formula  symmetry  case  theory  remark  ionisation energy [eV]
Sr2LaCl7  P2_1/c  (010) face, from the bulk band edges  ML-HSE  -  8.19
MnFe2IrO6  Pna2_1  (210) face, from the bulk band edges  ML-HSE  -  6.05
RaSr2O3  Immm  (112) face, from the bulk band edges  ML-r²SCAN  -  3.38
YbSc3(BO3)4  P-1  (001) surface, from the bulk band edges  ML-HSE  -  8.27
Ge5H8C5N4O8  Pm  (10-1) face, from the bulk band edges  ML-HSE  -  6.92
ZnNF2  C2/m  (40-1) face, from the bulk band edges  ML-HSE  -  9.09
potassium metathioborate  R-3m  (0001) face, from the bulk band edges  ML-HSE  -  5.24
CaSiO3  C2/c  (10-1) surface, from the bulk band edges  ML-HSE  -  8.54
α-magnesium orthogermanate  -  (110) face, from the bulk band edges  ML-r²SCAN  -  8.12
Ga2TeS2  I4_1md  (110) face, from the bulk band edges  ML-r²SCAN+rVV10  -  5.75
RhTaF6  I4/mmm  (112) face, from the bulk band edges  ML-HSE  -  6.91
potassium tritelluride  Pnma  (201) face, from the bulk band edges  ML-HSE  -  4.36
In2SiO5  Pnma  (001) face, from the bulk band edges  ML-HSE  -  8.98
ZnCu2O3  I-4m2  (100) face, from the bulk band edges  ML-r²SCAN  -  5.30
Ag3CoO3  P-1  (100) surface, from the bulk band edges  ML-r²SCAN+U  -  5.53
Ba3AgSbO6  R-3c  (11-20) face, from the bulk band edges  ML-r²SCAN  -  3.25
NdAlO3  P63/mmc  (10-11) surface, from the bulk band edges  ML-HSE  4f levels left out  5.72
Sr2Cd2SiGeO8  P1  (010) face, from the bulk band edges  ML-r²SCAN  -  6.39
RbPrCdTe3  Cmcm  (001) face, from the bulk band edges  ML-r²SCAN+rVV10  4f levels left out  4.91
NaLi2SbCl8  P-1  (01-1) face, from the bulk band edges  ML-HSE  -  8.38
CaCrCl2O7  P-1  (10-1) face, from the bulk band edges  ML-r²SCAN+U  -  6.48
SrPdTe  I4_1md  (100) face, from the bulk band edges  ML-HSE  -  3.80
Sr3P2  Ia-3  (111) surface, from the bulk band edges  ML-HSE  -  3.22
Sr2La2O5  P2_1/c  (001) face, from the bulk band edges  ML-r²SCAN  -  4.38